Estimates, from a fitted model

For each compound: ML-estimated volume per atom [Å³]; ML-estimated thermal conductivity [W m⁻¹ K⁻¹]; ML-estimated characteristic Debye temperature [kelvins]; ML-estimated formation energy [eV/atom]; ML-estimated bulk modulus K [GPa]
Ba2MgBN3: 17.43, 2.0, 270, -1.0, 64
Na6Fe2C4SeO16: 11.76, 2.1, 420, -1.8, 61
Nb4Pd2N: 14.77, 9, 330, -0.58, 250
Ba6Na2Ta2P2O17: 14.73, 1.5, 360, -3.2, 90
PrCa5ClO11: 14.25, 2.0, 460, -2.8, 98
CrAgF6: 13.50, 1.1, 220, -2.0, 21.5
CCaLi2O4 (I-42m, tetragonal): 10.44, 3.2, 530, -2.4, 65
CuH3C5IN2O2: 13.71, 1.9, 220, -0.16, 13.3
Cr3Te: 15.03, 6.1, 310, -0.05, 103
ZnTeBaH5N: 15.93, 1.6, 220, -0.55, 22.0
La2S3Cu9P7: 16.32, 2.6, 320, -0.63, 92
Nd2MgIrO6: 12.08, 3.6, 410, -2.8, 167
ordered BaLi0.5Cs1.5O3: 21.4, 0.69, 190, -1.8, 39.3
YGaH3Cl3: 20.2, 1.8, 210, -1.2, 17.2
CdBiCO4F: 12.56, 1.2, 320, -1.6, 89
RbEuSiS4: 25.7, 1.3, 210, -1.6, 28.8
ScTl3: 24.0, 36, 130, -0.24, 55
ordered Ba0.5Ca0.5CuSF: 17.46, 1.4, 330, -2.3, 70
YNiO2: 12.88, 6.3, 400, -2.6, 132
Dy8H15C3ClO25: 10.59, 1.5, 390, -2.3, 85
Tl3Bi7Nb2S17: 24.9, 0.53, 190, -0.51, 36.5
CuBi2F12: 14.39, 1.4, 200, -1.8, 21.4
MoVS (P213, cubic): 14.56, 9, 410, -0.68, 186
LiZr2BiO6: 12.91, 1.8, 430, -2.8, 117